Surrogate-model predictions

- Ir2Si(001)/Cu2CdSiSe4(010) stack: ML-estimated r2SCAN+rVV10 (remark: this method failed a lab check: work of separation) work of separation W_sep 1.2 J/m2
- RuAl(110)/MnP-structured PtSi(210) interface: ML-estimated r2SCAN+rVV10 (remark: this method has passed no lab check, and failed one on pairs that react) work of separation W_sep 3.1 J/m2